Neural-network predictions (not first-principles results).

[ML-r²SCAN] BaPtIn2Sn (Cmmm), (010) surface plane: electron work function = 3.4 eV